# Estimates from a network trained on simulations for materials that may not exist (not first-principles results)

ML-r2SCAN predicts that the neutral V(Au) defect in YAu2Sb2 (No. 11) (gold chemical potential at its upper limit) has a defect formation energy of 0.24 eV. ML-r2SCAN gives the neutral V(N) defect in ZnTa2N4 (No. 19) (nitrogen chemical potential at its upper limit) a defect formation energy of 2.41 eV. ML-r²SCAN+rVV10 gives the neutral V(Te) defect in CuNiBi2Te5 (No. 15) (tellurium chemical potential at its upper limit) a defect formation energy of 1.07 eV. ML-r2SCAN gives a neutral N vacancy in BaCa2Hf6CuN11 (I4mm) (N-rich) a defect formation energy of -0.02 eV. ML-r2SCAN gives the neutral V(Ge) defect in Rb2SnGe3O9 (No. 176) (germanium chemical potential at its upper limit) a defect formation energy of 9.32 eV. ML-r2SCAN gives the neutral V(W) defect in CaW6O8 (No. 12) (tungsten chemical potential at its upper limit) a defect formation energy of 1.37 eV. ML-r2SCAN gives a neutral Cu vacancy in Cu3Pd7 (C2/m) (Cu-rich) a defect formation energy of 1.29 eV. ML-r2SCAN gives the neutral V(Er) defect in ErCu2Ge2 (No. 139) (erbium chemical potential at its upper limit) a defect formation energy of 3.94 eV.